A machine-learned model estimated all of the following values to approximate the stated functional; they are not calculations or measurements. Some random noise has been added.

Density functional theory with ML-predicted r²SCAN+rVV10 puts the work of separation for an interface holding fluorine at 3.8 atoms per nm² between Au(001) and MgO(001) (remark: this method failed a lab check: a work of adhesion's change between two substrates) at about 0.9 J/m^2.
In the ML-predicted HSE06 description of Te on Ge's site next to interstitial W in diamond-cubic Ge (Fd-3m), the binding energy (positive if bound) for neutral pair from neutral constituents is 0.5 eV.
For the association energy (isolated defects minus complex) for neutral pair from neutral constituents for interstitial Co next to interstitial Mn in diamond cubic Si (Fd-3m), the ML-predicted HSE06 value is about 1.4 eV.
Density functional theory with ML-predicted HSE06 puts the binding energy (positive if they attract) (between neutral defects) for a pair made of an interstitial Pd atom and an interstitial Na atom (Pd_i–Na_i) in silicon (Si) at 0.78 eV.
The predicted binding energy of the complex for neutral defects (isolated defects minus complex) for La on Ge's site next to interstitial Nb in diamond-cubic Ge (Fd-3m), using ML-predicted HSE06, is 2.07 eV.
Question: For the Zn_i defect held at the Al3V complex in diamond cubic Si (Fd-3m), what is the capture energy (drop in energy on adding one neutral interstitial to the neutral cluster) in ML-predicted HSE06? Answer: 2.5 eV.
This section concerns the cobalt interstitial adjacent to a substitutional fluorine impurity in cubic diamond (C), whose binding energy (positive if they attract) (between neutral defects) in ML-predicted HSE06 is 8.0 eV.
